These calculated values have been blurred a little, so none is exact.

The approximate HSE06+SOC result for the electron barrier from Al0.8125Ga0.1875As0.1875Sb0.8125 into InAs of the Al0.8125Ga0.1875As0.1875Sb0.8125/InAs heterojunction on GaSb(001) is -1.2 eV.
We consider the MgS1−xTex (x = 0.5)/InAs1−xSbx (x = 0.0625) heterojunction on MgS0.5Te0.5(110) (remark: this method failed a lab check: barrier for electrons), for which the approximate HSE06+SOC electron barrier from MgS0.5Te0.5 into InAs0.9375Sb0.0625 is about -1.6 eV.
The predicted electron barrier from In0.125Ga0.875As0.875Sb0.125 into GaAs for the In0.125Ga0.875As0.875Sb0.125/GaAs heterojunction on GaAs(001), using approximate HSE06+SOC, is -0.07 eV.
When the β-Ga2O3/β-Al0.5In0.25Ga1.25O3 heterojunction on β-Ga2O3(010) is treated with approximate dielectric-dependent hybrid+SOC, the electron barrier from β-Ga2O3 into β-Al0.5In0.25Ga1.25O3 is -0.04 eV.
The approximate HSE06+SOC data give the electron barrier from InAs0.875Sb0.125 into In0.0625Ga0.9375Sb for InAs0.875Sb0.125/In0.0625Ga0.9375Sb on InAs(110) as about 1.03 eV.
Applied to the InP/InxAl1−xAs (x = 0.625) heterojunction on In0.625Al0.375As(001), approximate HSE06+SOC gives the electron barrier from InP into In0.625Al0.375As as about 0.07 eV.
With the approximate dielectric-dependent hybrid+SOC functional, the electron barrier from KTa0.5Nb0.5O3 into KTaO3 for the KTaxNb1−xO3 (x = 0.5)/KTaO3 heterojunction on KTaO3(001) (remark: this method failed a lab check: barrier for electrons) works out to 0.47 eV.
According to approximate dielectric-dependent hybrid+SOC, the electron barrier from BiScO3 into SrHf0.5Sn0.5O3 for BiScO3/SrHf0.5Sn0.5O3 on BaSnO3(001) (remark: this method failed a lab check: barrier for electrons) equals about 1.56 eV.
As for the GaAs1−xPx (x = 0.625)/AlP heterojunction on GaP(001), the electron barrier from GaAs0.375P0.625 into AlP with approximate HSE06+SOC comes out at -0.47 eV.
Evaluating the electron barrier from ZnS0.625Te0.375 into MgS for the ZnS1−xTex (x = 0.375)/MgS heterojunction on GaAs(001) with approximate HSE06+SOC gives about 0.47 eV.
Entry for the InxGa1−xAs (x = 0.1875)/InxAl1−xP (x = 0.8125) heterojunction on In0.1875Ga0.8125As(110): approximate HSE06+SOC electron barrier from In0.1875Ga0.8125As into In0.8125Al0.1875P = 0.4 eV.
Going by approximate HSE06+SOC, the electron barrier from In0.4375Al0.5625As into GaP0.375Sb0.625 for the InxAl1−xAs (x = 0.4375)/GaP1−xSbx (x = 0.625) heterojunction on AlAs0.625Sb0.375(001) should be about 0.4 eV.
At the approximate HSE06+SOC level, the electron barrier from Al0.1875Ga0.8125N into Al0.375Ga0.625N for Al0.1875Ga0.8125N/Al0.375Ga0.625N on Al0.25Ga0.75N(0001) is 0.11 eV.
For the Ge1−xSnx (x = 0.09375)/GaAs heterojunction on GaAs(110) (remark: this method failed a lab check: barrier for electrons), the approximate HSE06+SOC electron barrier from Ge0.90625Sn0.09375 into GaAs is about 0.47 eV.
Approximate dielectric-dependent hybrid+SOC electron barrier from PbTiO3 into KTa0.25Nb0.75O3 for the PbTiO3/KTaxNb1−xO3 (x = 0.25) heterojunction on PrScO3(001) (remark: this method failed a lab check: barrier for electrons): -0.33 eV.
The approximate HSE06+SOC functional places the electron barrier from AlAs0.1875P0.8125 into AlP for the AlAs1−xPx (x = 0.8125)/AlP heterojunction on GaP(001) at -0.04 eV.
Approximate HSE06+SOC electron barrier from GaP into In0.125Al0.125Ga0.75P for the GaP/In0.125Al0.125Ga0.75P heterojunction on GaP(001): about 0.05 eV.
